Task: estimate the ML-r2SCAN+rVV10 result for Fm-3m LaSb(100) on Imm2 Li2SnTe3(010) (remark: this method failed a lab check).
Answer: work of separation (WoS) 0.54 J m⁻²